| Compound | Space group | System | Theory | Result |
|---|---|---|---|---|
| Na3Ca6LaBi6 | Cmcm | at 300 K | ML-r2SCAN+rVV10 | mode-heat-capacity-weighted average anharmonic linewidth as a percentage of frequency 2.6 |
| ZrMn₂C₂ | P-3m1 | - | ML-r²SCAN | average volume per atom 11 Å^3/atom |